formula	symmetry	system	method	remark	result
(100) Ag2B4O7 surface	No. 110	-	ML-r²SCAN	-	specific surface energy 0.8 J/m^2
amorphous Ta0.8Mg0.2O2.2 on GaN	-	-	ML-r²SCAN with hybrid band edges	a learned potential made the glass; this method failed a lab check	conduction-band offset ΔEc (Ta0.8Mg0.2O2.2 relative to GaN) 1.5 eV
H2Si2O3	No. 5	-	ML-r²SCAN	-	mh* 5 mₑ
glassy Se0.71K0.17Te0.12	-	-	ML-r²SCAN+rVV10	a learned potential made the glass	density (d) 4.4 g/cm3
glassy S0.43Ge0.36Ga0.13As0.08	-	-	ML-r²SCAN+D3	a learned potential made the glass	estimated band gap excluding tail states 1.6 eV
Na2BeSi9Mo2H18N10	No. 134	-	ML-r²SCAN+rVV10, quasi-harmonic to first order	-	αV/3 at room temperature (r2SCAN) 16 ppm/K
Nb2HfC3	No. 139	-	ML-r²SCAN	-	bulk elastic modulus 292 GPa
Ce (001) on a rock salt-structured TaN (110) substrate	-	-	ML-r²SCAN+rVV10	this method failed a lab check	work of separation W_sep 3.7 J/m^2
(-111) CoRh7Si8 surface	No. 2	-	ML-RPBE	-	DFT-RPBE adsorption energy E_ads of H -0.3 eV
KLaO3	No. 201	-	ML-r²SCAN	-	bulk elastic modulus 66 GPa
monolayer arsenene supported on Mg (0001)	-	-	ML-r²SCAN+rVV10	-	ideal work of separation (unrelaxed) 0.5 J/m^2
SrBaMgAsP	No. 193	-	ML-r²SCAN+rVV10	without LO-TO splitting	top zone-centre optical mode 322 cm-1
face-centered cubic Rh	-	isolated Ti solute atom	ML-r²SCAN	-	heat of solution ΔH_sol from the pure element -2.7 eV
Fr2LiVS4	No. 70	-	ML-r²SCAN+rVV10	-	electron band mass 2.7 mₑ
Rb6Ag4P5	No. 4	-	ML-HSE06	-	estimated band gap 0.9 eV
Sr2SnF8	No. 12	one strontium and one fluorine atom with their lattice sites swapped, charge: 0	ML-r²SCAN	-	swap energy ΔE_swap for two nearby atoms 5.2 eV
LaIn(AsO4)2	Pna21	-	ML-r²SCAN	-	shear modulus 41 GPa
Pd (111) on a baddeleyite-structured HfO2 (−111) substrate	-	-	ML-r²SCAN+rVV10 with HSE06 band edges	-	Ec − EF at the interface 2.6 eV
Ni25Ge9	No. 139	-	ML-PBEsol	-	resistivity ρ at 300 K 35 μΩ cm
Fe2Ti3O9	Cc	-	ML-r²SCANh	-	ε(0) 51
Ti17Se20	No. 160	-	ML-r²SCAN	-	bulk elastic modulus 87 GPa
Ag	No. 225	isolated Sr solute atom	ML-r²SCAN	-	heat of solution ΔH_sol from the pure element 0.2 eV
TeO2	P41212	Zn on Te's site	an ML model of the study of a defect (r²SCAN, against HSE06's band edges)	further charges may be stable	defect formation energy (DFE) with EF at the center of the band gap, under defect-favoring growth conditions 1.6 eV
TiN (001) on an InTaO4 (010) substrate	-	-	ML-r²SCAN+rVV10 with HSE06 band edges	-	Ec − EF at the interface 1.1 eV